Output of a DFT surrogate for known or invented materials.

gallium nitride [P6_3mc], substitutional Al impurity at the Ga site, growth conditions giving the lowest defect formation energy by ML-r2SCAN with HSE06 band edges (remark: further charges may be stable) -> formation energy (EF = Eg/2) -0.02 eV
Ta2Co3Ru3 [Pmmm] by ML-r2SCAN meta-GGA -> predicted bandgap 0.00 eV
ZnFe2GeN4(1 0 2) surface [I-42m] by ML-DFT (PBEsol) -> VBM depth below vacuum 4.89 eV
MnCo2Ir [P4mm] by ML-r2SCAN meta-GGA -> bulk modulus B0 192 GPa
LiCuI2 [I-42d] by ML-r2SCAN+D4 -> predicted bandgap 2.74 eV
La2Co5GeB2 [P4/mbm] by ML-r2SCAN meta-GGA -> predicted bandgap 0.00 eV
Zn2TiO(PO4)2 [Cc] by ML-r2SCAN meta-GGA -> bulk modulus B0 109 GPa
monolayer MoSi2N4 supported on TaC (100) by ML-r2SCAN+rVV10 with HSE06 band edges (remark: this method failed a lab check) -> Schottky barrier height for electrons 0.01 eV